Surrogate-model predictions

We ran ML-DFT-HSE06 on Cu on Ga's site next to interstitial K in zinc-blende GaAs in F-43m and found that its binding energy Eb (positive = bound) for neutral defects is 1.71 eV.
When a Ti–Co defect pair (Ti_Si–Co_i) in 4H-CSi in P63mc, hexagonal is calculated with ML-estimated DFT-HSE06 (remark: shallow levels aren't counted), the (+/2+) level relative to the valence band maximum is 0.61 eV.